Surrogate-model predictions

Crystal  Space group  System  Method  Migration barrier [eV]
ZrO2  P21/c  vanadium migration by the interstitial mechanism, monoclinic, charge +5  surrogate DFT (r2SCAN)  1.96
SiC  P63mc  Ti migration by the vacancy mechanism, 4H, on C's site, paired with a vacancy of C, charge -1  ML-predicted DFT (r2SCAN)  4.38
bulk 2H-WS2  -  molybdenum hopping between interstitial positions, charge state +3  ML-predicted hybrid DFT (HSE06)  1.49
BeO  P63mc  Mo migration by the interstitial mechanism, wurtzite, charge +2  ML-predicted DFT (r2SCAN)  2.24